# Estimates from a network trained on simulations for possibly hypothetical materials (not simulated directly)

compound, method, remark, predicted energy gap including band tails [eV]
a-Si0.6Ta0.35Sr0.05O1.318N0.538, ML-r²SCAN, a learned potential made the glass, 2.6